{"compound": "SnPt₄La₂P₃", "space_group": "No. 115", "method": "ML-DFT (r2SCAN)", "estimated fundamental gap including spin–orbit effects [eV]": 0.00}
{"compound": "Hf₅Si₅Bi₄Te₂P₄", "space_group": "No. 1", "method": "ML-DFT (r2SCAN)", "ε″(633 nm)": 18.2}